Task: estimate the ML-PBEsol result for V₆SnAs in #200.
Answer: bulk modulus 195 GPa

Q: What does ML-r²SCAN+U give for Ba₂NiTeO₆ in #12?
A: The bulk modulus is 119 GPa.

Task: estimate the ML-r²SCAN+U+rVV10 result for Mn₃Al₂O₈ in #12.
Answer: bulk modulus 168 GPa

Q: What does ML-r2SCAN give for NaPmSn₂O₆ in #15?
A: The bulk modulus is 66 GPa.